Estimated by a model fitted to DFT

Within ML-HSE06 hybrid DFT, an Y substitutional on Ti adjacent to a Te substitutional on O in anatase titania (remark: shallow levels aren't counted) is found to have a transition level above valence band (+5/+3) of 1.54 eV. Within surrogate r2SCAN meta-GGA, Nb_i diffusion in germania (GeO2) (P42/mnm) (rutile, neutral) is found to have a migration barrier of 1.19 eV. Co at an interstitial site adjacent to a substitutional P impurity in silicon-I was studied in estimated HSE06 hybrid DFT (remark: shallow levels aren't counted), where its transition level above valence band (+2/+1) equals 0.6 eV. Within ML-predicted HSE06 hybrid DFT, a vacancy of Zr next to interstitial O in HfZrO4 (Pc) (an ordered alloy) (remark: shallow levels aren't counted) is found to have a transition level above valence band (-2/-4) of 2.28 eV. Within surrogate HSE06 hybrid DFT, Co_i diffusion in disilicon dinitride oxide (Si2N2O) (Cmc21) (orthorhombic, -1 charge state) is found to have a migration barrier of 0.58 eV. Within ML-estimated HSE06 hybrid DFT, N_i diffusion in hafnia (HfO2) (Pca21) (polar orthorhombic, -1 charge state) is found to have a migration barrier of 1.16 eV. Within estimated HSE06 hybrid DFT, a B substitutional on Al adjacent to an As substitutional on Al in sapphire (aluminum oxide) is found to have a binding energy (positive if they attract) (As_Al(+2) + B_Al(+1) → As_Al–B_Al(+3)) of -0.21 eV. A Lu substitutional on Si adjacent to a B substitutional on Si in alpha-quartz silicon dioxide (P3221) was studied in ML-estimated HSE06 hybrid DFT, where its binding energy (positive if they attract) (between neutral defects) equals 1.71 eV. Within surrogate HSE06 hybrid DFT, an O substitutional on C adjacent to a F substitutional on C in 4H-silicon carbide is found to have a binding energy (positive if they attract) (Fermi level at the valence band's top) of -1.98 eV. Within ML-predicted HSE06 hybrid DFT, H at an interstitial site adjacent to Cr at an interstitial site in cubic scandia (remark: shallow levels aren't counted) is found to have a transition level above valence band (0/-1) of 4.72 eV. H at an interstitial site adjacent to a S substitutional on F in calcium fluoride (CaF2) (Fm-3m) was studied in surrogate HSE06 hybrid DFT, where its binding energy (positive if they attract) (Fermi level at the conduction band's bottom) equals -0.21 eV. A Na substitutional on In adjacent to a B substitutional on In in cubic indium(III) oxide was studied in estimated HSE06 hybrid DFT, where its binding energy (positive if they attract) (B_In(0) + Na_In(-1) → B_In–Na_In(-1)) equals 0.93 eV. N at an interstitial site adjacent to a S substitutional on Si in zinc-blende SiGe (ordered alloy) was studied in ML-estimated HSE06 hybrid DFT, where its binding energy (positive if they attract) (S_Si(+1) + N_i(0) → S_Si–N_i(+1)) equals 1.36 eV. Ta migration by the interstitial mechanism in GaP (F-43m) (zinc-blende, charge +1) was studied in ML-estimated r2SCAN meta-GGA, where its migration barrier equals 1.59 eV. Li at an interstitial site adjacent to a substitutional Al impurity in cubic diamond (carbon) was studied in surrogate HSE06 hybrid DFT, where its binding energy (positive if they attract) (Al_C(-1) + Li_i(+1) → Al_C–Li_i(0)) equals 1.92 eV. Cd on Mg's site next to interstitial N in MgO (Fm-3m) was studied in ML-HSE06 hybrid DFT, where its binding energy (positive if they attract) (Cd_Mg(0) + N_i(+2) → Cd_Mg–N_i(+2)) equals 0.33 eV. C at an interstitial site adjacent to a Cl substitutional on N in wurtzite gallium(III) nitride was studied in ML-predicted HSE06 hybrid DFT, where its binding energy (positive if they attract) (Cl_N(+2) + C_i(+1) → Cl_N–C_i(+3)) equals -1.53 eV. Within ML-estimated HSE06 hybrid DFT, a Ti substitutional on Zr adjacent to a Ga substitutional on Si in zircon (ZrSiO4) (remark: shallow levels aren't counted) is found to have a transition level below conduction band (+1/0) of 6.18 eV. Within ML-estimated HSE06 hybrid DFT, a Sn substitutional on Si adjacent to a C substitutional on N in beta-silicon nitride (remark: shallow levels aren't counted) is found to have a transition level above valence band (0/-1) of 2.06 eV. Within ML-predicted HSE06 hybrid DFT, N at an interstitial site adjacent to a Ti substitutional on Ga in β-gallium(III) oxide (C2/m) (remark: shallow levels aren't counted) is found to have a transition level above valence band (+3/+2) of 0.72 eV. Within surrogate HSE06 hybrid DFT, a Sr substitutional on Zn adjacent to a Ge substitutional on Zn in IGZO (InGaZnO4) (P2/m) (ordered alloy) is found to have a binding energy (positive if they attract) (Ge_Zn(+2) + Sr_Zn(0) → Ge_Zn–Sr_Zn(+2)) of 0.1 eV. Within ML-HSE06 hybrid DFT, Ti migration by the interstitial mechanism in ZnO (P63mc) (wurtzite, charge +2) is found to have a migration barrier of 1.18 eV. Within ML-predicted HSE06 hybrid DFT, interstitial N adjacent to a W substitutional on Al in 2H-aluminum nitride (remark: shallow levels aren't counted) is found to have a transition level above valence band (+3/+2) of 0.02 eV. Within ML-predicted r2SCAN meta-GGA, Fe_i diffusion in zinc(II) selenide (ZnSe) (F-43m) (zinc-blende, +1 charge state) is found to have a migration barrier of 0.46 eV. Ru migration by the interstitial mechanism in YOF (R-3m) (rhombohedral, charge +4) was studied in ML-r2SCAN meta-GGA, where its migration barrier equals 2.13 eV. Diffusion of the C_Ru-Vac_Ru complex in ruthenium metal (Ru) (P63/mmc) (hcp) was studied in estimated r2SCAN meta-GGA, where its migration barrier equals 1.59 eV. N on O's site next to P on O's site in rutile SnO2 (P42/mnm) was studied in surrogate HSE06 hybrid DFT, where its binding energy (positive if they attract) (N_O(0) + P_O(+2) → N_O–P_O(+2)) equals 2.71 eV. Li at an interstitial site adjacent to a F substitutional on S in 2H-tungsten disulphide (P63/mmc) was studied in surrogate HSE06 hybrid DFT, where its binding energy (positive if they attract) (Fermi level at the conduction band's bottom) equals 0.8 eV. Within ML-r2SCAN meta-GGA, Co_i diffusion in LAO (LaAlO3) (R-3c) (rhombohedral, +2 charge state) is found to have a migration barrier of 2.19 eV. Within ML-predicted HSE06 hybrid DFT, Be at an interstitial site adjacent to a Mg substitutional on Al in zinc-blende aluminum arsenide is found to have a binding energy (positive if they attract) (Mg_Al(-1) + Be_i(+2) → Mg_Al–Be_i(+1)) of 1.11 eV. Within surrogate HSE06 hybrid DFT, C at an interstitial site adjacent to a Li substitutional on B in zinc-blende boron nitride is found to have a binding energy (positive if they attract) (Li_B(-2) + C_i(-2) → Li_B–C_i(-4)) of -1.27 eV. F at an interstitial site adjacent to a Ba substitutional on Zr in monoclinic zirconium dioxide (P21/c) was studied in ML-estimated HSE06 hybrid DFT, where its binding energy (positive if they attract) (between neutral defects) equals 1.53 eV.